Machine-learning estimates, not calculations

crystal; case; functional; remark; result
bulk 2H-WSe2; strontium on the tungsten site next to a F_i interstitial; surrogate HSE06; shallow levels aren't counted; CBM-referenced depth of ε(-1/-2) 0.43 eV
zinc-blende ZnS; one N atom in place of a host S atom as a nearest neighbour of a single Ag atom replacing Zn; estimated HSE06; -; pair binding energy (Ag_Zn(-1) + N_S(-1) → Ag_Zn–N_S(-2)) -0.38 eV